Properties predicted by machine learning for materials that may not exist (not calculations):

ML-DFT (r2SCAN) predicts that a crystalline Ta3NbC4 gate electrode on a-Al2O3, with 4.5 O/nm² at the interface (remark: a learned potential made the glass; this method failed a lab check) has a metal gate effective work function of 4.15 eV.